These calculated values have been blurred a little, so none is exact

approximate HSE06 predicts that the complex formed by a Nb-for-Hf substitution and an interstitial F atom in baddeleyite-type HfO$_2$ (remark: Nb_Hf–F_i can rearrange into a lower defect; the host may rearrange around F_i(0); F_i can rearrange into a lower defect) has a complex binding energy (isolated defects minus complex) for neutral defects of 2.48 eV.